Estimated by a model fitted to DFT

compound	functional	separation work [J m⁻²]
tetragonal Sn(100) covered by cubic SrHg(100)	ML-estimated r²SCAN+rVV10	1.52